Machine-learning estimates, not calculations

We ran surrogate DFT-r2SCAN on Fe migration by the interstitial mechanism in ZrO2 in P42/nmc (tetragonal, charge 0) and found that its migration barrier is 1.6 eV. We ran ML-predicted DFT-r2SCAN on Ti hopping between interstitial positions in wurtzite BeO (doubly positive) and found that its migration barrier is 1.49 eV.